Estimates for ideal, clean interfaces

Q: What does ML-estimated r²SCAN+rVV10 give for RuAs2(101) deposited on Zn2SnO4(001) [spinel (100)]?
A: The separation work is 1.56 J/m^2.

Q: What does ML-estimated r²SCAN+rVV10 give for SrTl(110) deposited on CoPt(001)?
A: The separation work is 2.59 J/m^2.

Q: What does ML-estimated r²SCAN+rVV10 give for BaZrO3(110) deposited on KrF2(112)?
A: The separation work is 2.22 J/m^2.

Task: estimate the ML-estimated r²SCAN+rVV10 result for MoSi2(001) deposited on NaRhO2(10-14) (remark: this method failed a lab check: work of separation).
Answer: separation work 3.6 J/m^2

Q: What does ML-estimated r²SCAN+rVV10 give for TmAu(110) deposited on Ba2PbO4(110) (remark: this method failed a lab check: work of separation)?
A: The separation work is 2.6 J/m^2.

Task: estimate the ML-estimated r²SCAN+rVV10 result for Na(110) on TiC(110) (rock salt structure) (remark: this method has passed no lab check, and failed one on pairs that react).
Answer: ideal work of separation (W_sep) 1.48 J/m^2

Task: estimate the ML-estimated r²SCAN+rVV10 result for In(101)/Ni2B(112) (remark: this method has passed no lab check, and failed one on pairs that react).
Answer: ideal work of separation (W_sep) 2.63 J/m^2

Q: What does ML-estimated r²SCAN+rVV10 give for VP(10-10) deposited on NdSb(100)?
A: The separation work is 1.45 J/m^2.

Q: What does ML-estimated r²SCAN+rVV10 give for P63/mmc Pr(0001) on R-3m Bi2Te3(0001) (remark: this method failed a lab check: work of separation)?
A: The separation work is 1.58 J/m^2.

Task: estimate the ML-estimated r²SCAN+rVV10 result for P213 ZrOS(100) on R-3m CuCrO2(1-102).
Answer: separation work 1.49 J/m^2

Task: estimate the ML-estimated r²SCAN+rVV10 result for Ti3Al(0001) deposited on InVO4(010) (remark: this method failed a lab check: work of separation).
Answer: separation work 3.56 J/m^2

Task: estimate the ML-estimated r²SCAN+rVV10 result for Ba3SnO(100) deposited on InTe(111).
Answer: separation work 1.61 J/m^2

Task: estimate the ML-estimated r²SCAN+rVV10 result for C2/m CuNbO3(110) on Cmcm CaSO4(100).
Answer: separation work 0.88 J/m^2

Q: What does ML-estimated r²SCAN+rVV10 give for Ta2Ni(101) deposited on tetragonal BaTiO3(210) (remark: this method failed a lab check: work of separation)?
A: The separation work is 2.76 J/m^2.

Q: What does ML-estimated r²SCAN+rVV10 give for InP(110) deposited on K2PtCl4(201)?
A: The separation work is 0.27 J/m^2.

Q: What does ML-estimated r²SCAN+rVV10 give for CdZnTe2(112) [zincblende (110)] deposited on AlSb(110)?
A: The separation work is 1.17 J/m^2.

Q: What does ML-estimated r²SCAN+rVV10 give for TaN(10-10) (P-6m2) deposited on SrTe(100) (remark: this method failed a lab check: work of separation)?
A: The separation work is 0.63 J/m^2.

Q: What does ML-estimated r²SCAN+rVV10 give for β-MoTe2(001) deposited on TiPtSn(110) (remark: this method failed a lab check: work of separation)?
A: The separation work is 1.16 J/m^2.

Task: estimate the ML-estimated r²SCAN+rVV10 result for Tl(0001)/KMgF3(110) (remark: this method failed a lab check: a work of adhesion's change between two substrates).
Answer: ideal work of separation (W_sep) 0.35 J/m^2

Q: What does ML-estimated r²SCAN+rVV10 give for NiSi2(110) deposited on AlB2-type YSi2(11-20)?
A: The separation work is 1.45 J/m^2.

Q: What does ML-estimated r²SCAN+rVV10 give for NiAl(111) deposited on CdUO4(010) (remark: this method failed a lab check: work of separation)?
A: The separation work is 1.97 J/m^2.

Task: estimate the ML-estimated r²SCAN+rVV10 result for P63/mmc Hf2S(10-10) on P63/mmc Ti(0001).
Answer: separation work 3.38 J/m^2

Task: estimate the ML-estimated r²SCAN+rVV10 result for Fm-3m ZrC(100) on Pnma IrSi(101).
Answer: separation work 2.91 J/m^2

Task: estimate the ML-estimated r²SCAN+rVV10 result for NbB2(10-11) deposited on CaCd2Sb2(01-11) (remark: this method failed a lab check: work of separation).
Answer: separation work 1.24 J/m^2

Task: estimate the ML-estimated r²SCAN+rVV10 result for K2S(110) deposited on ZnAl2S4(110).
Answer: separation work 0.65 J/m^2

Task: estimate the ML-estimated r²SCAN+rVV10 result for Fd-3m NdPt2(100) on Fm-3m Ir2P(100).
Answer: separation work 4.28 J/m^2

Task: estimate the ML-estimated r²SCAN+rVV10 result for Ag(111) deposited on Pd2B(110).
Answer: separation work 2.15 J/m^2

Task: estimate the ML-estimated r²SCAN+rVV10 result for Be(0001)/MoSi2(101) (remark: this method has passed no lab check, and failed one on pairs that react).
Answer: ideal work of separation (W_sep) 2.91 J/m^2

Task: estimate the ML-estimated r²SCAN+rVV10 result for Pnma Sr2Ge(100) on Pnma GdAlO3(110).
Answer: separation work 1.4 J/m^2

Q: What does ML-estimated r²SCAN+rVV10 give for Au(111) on KBr(001) (rock salt structure) (remark: this method failed a lab check: a work of adhesion's change between two substrates)?
A: The ideal work of separation (W_sep) is 0.48 J/m^2.

Task: estimate the ML-estimated r²SCAN+rVV10 result for LaCuOSe(101) deposited on NaCl(100).
Answer: separation work 0.46 J/m^2

Task: estimate the ML-estimated r²SCAN+rVV10 result for P63/mmc Mg(0001) on Pnma YScO3(110) (remark: this method failed a lab check: work of separation).
Answer: separation work 0.99 J/m^2